Estimates for ideal, clean interfaces

According to surrogate r²SCAN+rVV10, orthorhombic CaSO4(010) deposited on cubic BeS(100) has a W_sep of 0.7 J m-2.
At the surrogate r²SCAN+rVV10 level, orthorhombic YGe3(001) deposited on cubic SrMg(111) shows a W_sep of 1.7 J m-2.
At the surrogate r²SCAN+rVV10 level, rhombohedral NaInSe2(01-12) deposited on trigonal Pr2O2S(0001) shows a W_sep of 0.6 J m-2.
According to surrogate r²SCAN+rVV10, tetragonal WB(112) deposited on cubic RuAl(110) has a W_sep of 4.9 J m-2.
According to surrogate r²SCAN+rVV10, Ce(001) on ZrO2-ended BaZrO3(001) (cubic perovskite structure) (remark: this method failed a lab check: a work of adhesion's change between two substrates) has a W_sep of 1.6 J m-2.
According to surrogate r²SCAN+rVV10, Fm-3m LaH2(111) on Pnma SnS(100) (remark: this method failed a lab check: work of separation) has a W_sep of 0.8 J m-2.
At the surrogate r²SCAN+rVV10 level, orthorhombic BiTi8O7(010) deposited on hexagonal MoTe2(0001) (remark: this method failed a lab check: work of separation) shows a W_sep of 0.7 J m-2.
According to surrogate r²SCAN+rVV10, P63/mmc Co(0001) on Pm-3m SrTl(111) has a W_sep of 2.2 J m-2.
At the surrogate r²SCAN+rVV10 level, CrB-type TaB(001) deposited on hexagonal BeO(10-10) (remark: this method failed a lab check: work of separation) shows a W_sep of 2.5 J m-2.
At the surrogate r²SCAN+rVV10 level, lithium niobate-structured LiNbO3(11−20) with a Nb(110) overlayer (remark: this method failed a lab check: a work of adhesion's change between two substrates) shows a W_sep of 2.5 J m-2.
At the surrogate r²SCAN+rVV10 level, Pm-3m SrTl(100) on Pm-3m Pd3Sn(111) shows a W_sep of 2 J m-2.
According to surrogate r²SCAN+rVV10, tetragonal Hf2Si(211) deposited on orthorhombic Ag3Sn(100) has a W_sep of 2.5 J m-2.
According to surrogate r²SCAN+rVV10, cubic HfW2(100) deposited on tetragonal BaSrTi2O6(100) [perovskite (110)] (remark: this method failed a lab check: work of separation) has a W_sep of 2.4 J m-2.
At the surrogate r²SCAN+rVV10 level, orthorhombic CrB(021) deposited on face-centered cubic Pb(100) shows a W_sep of 2.6 J m-2.
At the surrogate r²SCAN+rVV10 level, hexagonal NiSb(10-10) deposited on tetragonal Ti3Ge(101) shows a W_sep of 2.6 J m-2.
At the surrogate r²SCAN+rVV10 level, tetragonal CuMnAs(100) deposited on wurtzite-derived Mg2PN3(100) (remark: this method failed a lab check: work of separation) shows a W_sep of 1.2 J m-2.
According to surrogate r²SCAN+rVV10, P63/mmc La(0001) on Pm-3m LaSn3(100) has a W_sep of 2.4 J m-2.
At the surrogate r²SCAN+rVV10 level, rhombohedral BaSnF6(11-20) deposited on cubic Mg2Sn(111) shows a W_sep of 0.7 J m-2.
According to surrogate r²SCAN+rVV10, cubic Laves phase ScNi2(110) deposited on β-Mn-type Mo3Al2C(110) has a W_sep of 4.7 J m-2.
According to surrogate r²SCAN+rVV10, Pnma Cr3C2(100) on P4/mmm NbIr(110) has a W_sep of 5.5 J m-2.
At the surrogate r²SCAN+rVV10 level, Imm2 Cu2GeTe3(010) on Fm-3m AgBr(100) (remark: this method failed a lab check: work of separation) shows a W_sep of 0.4 J m-2.
At the surrogate r²SCAN+rVV10 level, P63/mmc Ti2InN(0001) on P63/mmc Hf3Al3C5(0001) shows a W_sep of 3.6 J m-2.
According to surrogate r²SCAN+rVV10, cubic V3Sb(100) deposited on orthorhombic Ca2Ge(001) (remark: this method failed a lab check: work of separation) has a W_sep of 1.8 J m-2.
According to surrogate r²SCAN+rVV10, I41/amd TiO2(112) on Pbcn Rh2O3(100) has a W_sep of 2 J m-2.
At the surrogate r²SCAN+rVV10 level, TiAl3-type NbGa3(001) deposited on β-Co(100) shows a W_sep of 3.6 J m-2.
At the surrogate r²SCAN+rVV10 level, hexagonal Tm(0001) deposited on hexagonal Ta4AlC3(0001) shows a W_sep of 3.5 J m-2.
According to surrogate r²SCAN+rVV10, P4/mbm Nb3Si2(100) on P4132 Mo3Al2C(100) has a W_sep of 5.5 J m-2.
At the surrogate r²SCAN+rVV10 level, trigonal SrMg2Sb2(0001) deposited on cubic GaAs(111)B shows a W_sep of 1.2 J m-2.
According to surrogate r²SCAN+rVV10, Ca(111) on LaPO4(001) (monazite structure) (remark: this method failed a lab check: a work of adhesion's change between two substrates) has a W_sep of 1 J m-2.
At the surrogate r²SCAN+rVV10 level, P6/mmm CoSn(0001) on Pnma CaH2(001) (remark: this method failed a lab check: work of separation) shows a W_sep of 1.5 J m-2.
At the surrogate r²SCAN+rVV10 level, P-3m1 MgI2(0001) on Fm-3m YN(100) shows a W_sep of 0.3 J m-2.
At the surrogate r²SCAN+rVV10 level, cubic AlP(111)A deposited on cubic ThO2(111) shows a W_sep of 1.8 J m-2.